Predictions of a model fitted to DFT for known or invented materials (not calculations):

When ScVP [P4/nmm] is calculated with ML-DFT (r2SCAN), the ρ_calc is 4.59 g/cm3.